Predictions of a model fitted to DFT for known or invented materials.

CaY2O4 [P3m1]; ML-r2SCAN+rVV10; estimated electronic band gap 4.1 eV